# Output of a DFT surrogate (not simulated directly)

[ML-r²SCAN] Al12 Ga21 Pt3 Ta1 W8 (Amm2) (remark: probably metallic, and in good metals electrons carry most of the heat): minimum lattice thermal conductivity = 1.0 W/(m K)
[ML-r²SCAN] Al1 Ni4 Y5 (P4/mmm) (remark: probably metallic, and in good metals electrons carry most of the heat): minimum lattice thermal conductivity = 0.73 W/(m K)
[ML-r²SCAN] Gd3SiSnO8 (Cmmm): minimum lattice thermal conductivity = 1.1 W/(m K)
[ML-r2SCAN+rVV10] Ge1 K1 O4 Y1 (P21): minimum lattice thermal conductivity = 1.1 W/(m K)
[ML-r²SCAN] Ca1 Mg1 Pt2 Zn3 (Im-3m) (remark: probably metallic, and in good metals electrons carry most of the heat): minimum lattice thermal conductivity = 0.64 W/(m K)
[ML-r²SCAN] Al3 Mg2 Zn1 (Cm) (remark: probably metallic, and in good metals electrons carry most of the heat): minimum lattice thermal conductivity = 1.0 W/(m K)
[ML-r²SCAN] In6 Mo1 Sc2 (P4/n) (remark: probably metallic, and in good metals electrons carry most of the heat): minimum lattice thermal conductivity = 0.60 W/(m K)
[ML-r²SCAN] Hf12 Zr1 (Im-3) (remark: probably metallic, and in good metals electrons carry most of the heat): minimum lattice thermal conductivity = 0.56 W/(m K)
[ML-r2SCAN+rVV10] Sr9In9Bi4As2P12 (P-62m) (remark: probably metallic, and in good metals electrons carry most of the heat): minimum lattice thermal conductivity = 0.52 W/(m K)
[ML-r²SCAN] Ba3 Ir2 O9 (R-3c): minimum lattice thermal conductivity = 0.73 W/(m K)
[ML-r²SCAN] Pt3 Rh1 Ti1 (C2/m) (remark: probably metallic, and in good metals electrons carry most of the heat): minimum lattice thermal conductivity = 0.9 W/(m K)
[ML-r²SCAN] Ga2 Hf1 Nb3 Sb2 (P3m1) (remark: probably metallic, and in good metals electrons carry most of the heat): minimum lattice thermal conductivity = 0.81 W/(m K)
[ML-r²SCAN] Cl1 F3 K3 Na1 (P63mc): minimum lattice thermal conductivity = 0.73 W/(m K)
[ML-r²SCAN] La5Co2Zn (I4/mcm) (remark: probably metallic, and in good metals electrons carry most of the heat): minimum lattice thermal conductivity = 0.31 W/(m K)
[ML-r²SCAN] Nb2 Se7 Zr1 (Pa-3): minimum lattice thermal conductivity = 0.52 W/(m K)
[ML-r²SCAN] Sc3Hf2Zr3 (Immm) (remark: probably metallic, and in good metals electrons carry most of the heat): minimum lattice thermal conductivity = 0.59 W/(m K)
[ML-r²SCAN] LaNi3V2 (P63/mmc) (remark: probably metallic, and in good metals electrons carry most of the heat): minimum lattice thermal conductivity = 0.9 W/(m K)
[ML-r²SCAN] Li1 Ti6 Zn2 (P-62m) (remark: probably metallic, and in good metals electrons carry most of the heat): minimum lattice thermal conductivity = 1.1 W/(m K)
[ML-r²SCAN] Ba1 Cl1 F1 (P4/nmm): minimum lattice thermal conductivity = 0.57 W/(m K)
[ML-r2SCAN+U] NiMnS2 (P1): minimum lattice thermal conductivity = 0.75 W/(m K)
[ML-r²SCAN] NbRuPtSn (I-4m2) (remark: probably metallic, and in good metals electrons carry most of the heat): minimum lattice thermal conductivity = 0.82 W/(m K)
[ML-r²SCAN] As3 P3 Sc8 Sn1 (R-3m) (remark: probably metallic, and in good metals electrons carry most of the heat): minimum lattice thermal conductivity = 1.0 W/(m K)
[ML-r2SCAN+rVV10] SrCaCuSe3 (Cmcm) (remark: probably metallic, and in good metals electrons carry most of the heat): minimum lattice thermal conductivity = 0.46 W/(m K)
[ML-r2SCAN+rVV10] F9 Sn2 Ta1 (P-3m1): minimum lattice thermal conductivity = 0.47 W/(m K)
[ML-r2SCAN+rVV10] Pt1 Se6 Ti2 (C2/m) (remark: probably metallic, and in good metals electrons carry most of the heat): minimum lattice thermal conductivity = 0.46 W/(m K)
[ML-r²SCAN] Bi1 Mn1 Ti1 (Amm2) (remark: probably metallic, and in good metals electrons carry most of the heat): minimum lattice thermal conductivity = 0.53 W/(m K)
[ML-r²SCAN] CaMg2Pd2 (P-3) (remark: probably metallic, and in good metals electrons carry most of the heat): minimum lattice thermal conductivity = 0.66 W/(m K)
[ML-r²SCAN] Al4 Ca1 Rh1 Si2 (P4/mmm) (remark: probably metallic, and in good metals electrons carry most of the heat): minimum lattice thermal conductivity = 1.2 W/(m K)
[ML-r²SCAN] Al33 La3 Ta1 Ti2 (C2/m) (remark: probably metallic, and in good metals electrons carry most of the heat): minimum lattice thermal conductivity = 1.2 W/(m K)
[ML-r²SCAN] Cu9 Ga1 Ti2 (P4/mmm) (remark: probably metallic, and in good metals electrons carry most of the heat): minimum lattice thermal conductivity = 1.1 W/(m K)
[ML-r²SCAN] Mg2PtSn (Cmc21) (remark: probably metallic, and in good metals electrons carry most of the heat): minimum lattice thermal conductivity = 0.61 W/(m K)
[ML-r²SCAN] Mn3IrSi4 (Pm) (remark: probably metallic, and in good metals electrons carry most of the heat): minimum lattice thermal conductivity = 1.3 W/(m K)